Calculated results with some random noise added

approximate HSE06 run on o-HfO2 (Pca21), complex of substitutional silicon on the hafnium sublattice and silicon at a hafnium site finished: binding energy evaluated at the conduction band's bottom = -0.29 eV